# Predictions of a model fitted to DFT

| crystal | symmetry | case | functional | remark | (0/1−) thermodynamic transition level above the valence band edge [eV] |
|---|---|---|---|---|---|
| Bi2ZnZrO6 | R3, rhombohedral | point defect N_O | ML-r2SCAN with HSE06 band edges | further charges may be stable | 1.37 |
| C10H14Li2I2N4Se2 | P2_1/c, monoclinic | point defect V_H | ML-r2SCAN+rVV10 with HSE06 band edges | further charges may be stable | 1.99 |
| Ca2AuSb | Fm-3m, cubic | point defect Ge_Sb | ML-hybrid DFT (HSE06) | further charges may be stable | 0.00 |
| C | Fd-3m, cubic | point defect B_C | ML-r2SCAN with HSE06 band edges | further charges may be stable | 0.64 |
| AgBa2GaS4 | I-42m, tetragonal | point defect Ag_Ba | ML-r2SCAN+rVV10 with HSE06 band edges | further charges may be stable | 0.40 |
| Hg4TeS3 | P2/c | interstitial Hg | ML-r2SCAN with HSE06 band edges | further charges may be stable | 1.12 |
| Cd5OS4 | I-4m2, tetragonal | point defect N_S | ML-r2SCAN with HSE06 band edges | further charges may be stable | 0.99 |
| Ag3NbSe2S2 | Cmm2 | Nb vacancy | ML-r2SCAN+rVV10 with HSE06 band edges | further charges may be stable | 0.97 |
| Tl2Se3 | C2/m, monoclinic | point defect Pb_Tl | ML-r2SCAN with HSE06 band edges | further charges may be stable | 0.62 |
| RuZn2H6 | Fm-3m | C on H's site | ML-r2SCAN with HSE06 band edges | further charges may be stable | 1.49 |
| Ba2GaAlSe5 | Cmc2_1, orthorhombic | point defect Ga_Al | ML-DD-RSH-CAM | further charges may be stable | 2.20 |
| La3CuSnS7 | P6_3, hexagonal | point defect V_Cu | ML-hybrid DFT (HSE06) | further charges may be stable | 0.38 |
| SnNb2O6 | C2/c, monoclinic | point defect N_O | ML-hybrid DFT (HSE06) | further charges may be stable | 0.42 |
| Pd3V2Se8 | P-3m1 | Pd vacancy | ML-r2SCAN+rVV10 with HSE06 band edges | further charges may be stable | 0.67 |
| KBePO4 | Pna2_1, orthorhombic | point defect Cl_O | ML-hybrid DFT (HSE06) | further charges may be stable | 4.64 |